Surrogate-model predictions

zinc-blende ZnS, first-neighbour pair formed by a single Si atom replacing S and Ta on the Zn sublattice / estimated HSE06 (remark: shallow levels aren't counted) / energy of the +1/0 transition below the conduction band bottom 2.35 eV
rutile GeO2 (P42/mnm), Al_Ge-La_Ge pair / ML-predicted HSE06 (remark: shallow levels aren't counted) / -1/-2 transition level relative to the CBM (downward) 2.21 eV
monoclinic HfO2, extra, interstitial Cu atom beside Fe replacing a Hf atom / ML-HSE06 (remark: shallow levels aren't counted) / transition level below conduction band (+2/+1) 4.88 eV
orthorhombic Si2N2O, one Ni atom in place of a host Si atom in the first coordination shell of an interstitial Cu atom / ML-predicted HSE06 (remark: shallow levels aren't counted) / E_C − ε(+1/0) 5.61 eV
bulk hexagonal BN, Ti substituting for B as a nearest neighbour of the Mg-on-B substitution / surrogate HSE06 (remark: shallow levels aren't counted) / transition level below conduction band (+2/+1) 5.27 eV
diamond (C), Be atom at an interstitial site next to an extra, interstitial H atom / surrogate HSE06 (remark: shallow levels aren't counted) / transition level below conduction band (0/-1) 0.24 eV
4H-SiC, F-on-C substitution and the B_C substitutional defect side by side / ML-HSE06 (remark: shallow levels aren't counted) / depth of the +2/0 level below the CBM 1.73 eV
α-quartz SiO2 (P3221), substitutional iron on the silicon sublattice paired with gallium in place of one silicon atom / estimated HSE06 (remark: shallow levels aren't counted) / transition level below conduction band (+1/0) 7.26 eV
α-Al2O3, interstitial Mn paired with Sn occupying one Al site at nearest-neighbour distance / surrogate HSE06 (remark: shallow levels aren't counted) / +1/0 thermodynamic level below the CBM 2.93 eV
HfZrO4 (Pc), Cr_i interstitial beside Ca at a Hf site, an ordered alloy / ML-HSE06 (remark: shallow levels aren't counted) / ε(-2/-3) measured down from the conduction band edge 0.4 eV
wurtzite AlN (P63mc), one Na atom in place of a host Al atom directly beside substitutional Li on the Al site / ML-predicted HSE06 (remark: shallow levels aren't counted) / 0/-1 level below the conduction band minimum 4.02 eV
wurtzite GaN (P63mc), Mn on Ga's site next to interstitial Co / ML-HSE06 (remark: shallow levels aren't counted) / distance of the +3/+2 level below the conduction band 3.16 eV